Estimates, from a fitted model

# ML-estimated volume per atom [Å^3]; ML-estimated elastic modulus [GPa]; ML-estimated Debye temperature [K]; ML-estimated thermal conductivity [W/(m K)]
Ta4Si6H12Br2O13 (C2/c): 13.2, 45.1, 290, 2.25
Ca2Cu(OH)6: 8.9, 86, 490, 3.08
Ba6Zn7Cl26: 28, 27.6, 196, 0.85
HO5SBrN3Cl: 16.2, 14.1, 183, 1.29
BaNd2SnO5: 16.7, 121, 321, 1.47
RbSe0.1S0.9O5PCl: 17.8, 27.0, 252, 1.44
Sr1.25Ba0.75BN2Cl: 21, 49.1, 250, 1.93
TiGeO4: 10.1, 262, 675, 4.97
Y5SnS9: 22, 82, 309, 1.23
ErAgTe2 (No. 113): 29, 57, 179, 0.94
Al2Mo5O13: 10.4, 254, 608, 6.5
ScCo3Ga2: 13.5, 199, 444, 20.4
Cu2SrZr2F14: 14.1, 59, 325, 1.45
Cs3Rb2NaI8: 49, 12.1, 99.7, 0.377
Li3H2N5O10: 11.1, 28.3, 313, 1.73
ZnSn4H2N4O6: 11.5, 155, 428, 5.2
Re3Cl7O7: 22, 20.5, 158, 1.63
GeBAsO5: 12.2, 99, 437, 5.4
CsFeCl0.05Br2.95: 31, 18.9, 135, 0.66
Sr2Y0.96Al0.04TaCe0.016O6.032: 14.0, 196, 454, 2.80
Gd4SiIr: 25, 83, 202, 1.52
CuCSNI0.005Br0.005: 17.0, 41.9, 261, 2.59
Zn3Cu6As4S12: 19.4, 75, 311, 1.65
La2In3As6H15O24: 11.9, 50.0, 311, 1.24
GdOGa3: 17.2, 112, 281, 14.9
Ag8H5F: 12.8, 48.5, 203, 19.1
Ba2ZnSbP: 33, 52, 208, 1.03
CP3Br7N4: 26, 14.2, 145, 1.40
KFeH4Br3O2: 17.2, 25.0, 214, 1.11
Cs2Lu9ZnSe9: 26, 69, 193, 3.68
CaScTaCd2O7: 12.6, 170, 421, 1.75
RbLi0.99Ag0.01H4S2N2O6: 12.1, 26.0, 294, 0.86